Machine-learning estimates, not calculations

According to surrogate HSE, a H–C defect pair (H_i–C_Zr) in monoclinic zirconium(IV) oxide in P21/c, monoclinic (remark: shallow levels aren't counted) has a charge-state transition level (+/−) referenced to the VBM of 3.28 eV.
At the ML-predicted HSE level, P on O's site next to interstitial Ni in alpha-Al2O3 in R-3c (remark: shallow levels aren't counted) shows a charge-state transition level (0/−) referenced to the VBM of 5.13 eV.